Formula; Method; Remark; Work of separation per unit area [J m-2]
AlInP2 (100) [zincblende (110)] with a Pt2Si (101) overlayer, coincidence cell 2; ML-r2SCAN+rVV10; this method failed a lab check; 1.80
Cu2HgSiSe4 (010) with a SrSn (010) overlayer; ML-r2SCAN+rVV10; this method failed a lab check; 0.89
Pm-3n W(110) on I-4 Cu2ZnSnSe4(001), fit 3; ML-r2SCAN+rVV10; this method failed a lab check; 3.34
LaSe (100) with a Co2AlSi2 (11-20) overlayer; ML-r2SCAN+rVV10; this method failed a lab check; 1.81
La2GeI2 (0001) with a SrZnO2 (100) overlayer; ML-r2SCAN+rVV10; this method failed a lab check; 0.34
AlGaAs2 (100) [zincblende (110)] with a Sb2S3 (100) overlayer, coincidence cell 4; ML-r2SCAN+rVV10; this method failed a lab check; 0.47
TiN (100) with a Ta2B (101) overlayer; ML-r2SCAN+rVV10; this method failed a lab check; 2.91
Sr2GeO4 (001) [I4/mmm] with a 6H SiC (10-10) overlayer, coincidence cell 2; ML-r2SCAN+rVV10; this method failed a lab check; 1.60
LuS (100) with a MnIr (110) overlayer; ML-r2SCAN+rVV10; this method failed a lab check; 2.75
Cu2HgGeS4 (001) with a SrF2 (110) overlayer; ML-r2SCAN+rVV10; this method failed a lab check; 0.43
hexagonal MoS2 (0001) with a hexagonal CdS (10-10) overlayer; ML-r2SCAN+rVV10; this method failed a lab check; 0.29
LiPb (10-11) with a RbCl (100) overlayer; ML-r2SCAN+rVV10; this method failed a lab check; 0.42
Fm-3m TiN(100) on I-42d AgAlSe2(110); ML-r2SCAN+rVV10; this method failed a lab check; 0.76
P21/c Bi2O3(010) on R-3c FeBO3(10-14); ML-r2SCAN+rVV10; this method failed a lab check; 0.72
TiO2 (112) [I41/amd] with a ScB2 (10-11) overlayer; ML-r2SCAN+rVV10; this method failed a lab check; 1.83
AlN (10-10) with a Cs2TeCl6 (110) overlayer, coincidence cell 2; ML-r2SCAN+rVV10; this method failed a lab check; 0.62
Cmcm La3TaO7(110) on I-42d AgAlTe2(101); ML-r2SCAN+rVV10; this method failed a lab check; 1.14
cubic C (100) with a cubic GaN (110) overlayer; ML-r2SCAN+rVV10; this method failed a lab check; 4.00
Ba2PdF6 (100) with a NbIr (101) overlayer; ML-r2SCAN+rVV10; this method failed a lab check; 1.80
SrO (100) with a Ru5Si3 (110) overlayer; ML-r2SCAN+rVV10; this method failed a lab check; 1.37
Fm-3m Rb2Se(111) on Fm-3m Cu(110), fit 3; ML-r2SCAN+rVV10; this method failed a lab check; 0.78
CuBSe2 (110) with a CaS (100) overlayer; ML-r2SCAN+rVV10; this method failed a lab check; 0.30
Ag2BaSnSe4 (001) with a ZrSe3 (001) overlayer; ML-r2SCAN+rVV10; this method failed a lab check; 0.24
CuGaO2 (01-12) with a SrTiO3 (100) overlayer; ML-r2SCAN+rVV10; this method failed a lab check; 1.50
P63/mmc Mg(0001) on Pnma BeAl2O4(010); ML-r2SCAN+rVV10; this method failed a lab check; 0.94
Bi2Se3 (0001) with a TiO2 (110) [P42/mnm] overlayer; ML-r2SCAN+rVV10; this method failed a lab check; 0.24
AgAuF4 (100) with a PbZrO3 (001) overlayer; ML-r2SCAN+rVV10; this method failed a lab check; 1.17
GeSb2Te4 (0001) with a Ba2NF (0001) overlayer; ML-r2SCAN+rVV10; this method failed a lab check; 0.41
Cr2AlC (10-10) with an Ag2F (01-11) overlayer; ML-r2SCAN+rVV10; this method failed a lab check; 1.81
Si2N2O (110) with a TiN (100) overlayer; ML-r2SCAN+rVV10; this method failed a lab check; 1.78
CaMg2As2 (10-11) with a RuSe2 (100) overlayer; ML-r2SCAN+rVV10; this method failed a lab check; 0.83
CuGaSe2 (101) with a Ta2B (101) overlayer; ML-r2SCAN+rVV10; this method failed a lab check; 2.67